Surrogate-model predictions

[surrogate r2SCAN+rVV10] tetragonal FeNi(001) grown on cubic BN(110) (remark: this method failed a lab check: work of separation): work of interfacial separation = 3.3 J m⁻²
[surrogate r2SCAN+rVV10] cubic YZn(110) grown on tetragonal TaAs(103): work of interfacial separation = 2.6 J m⁻²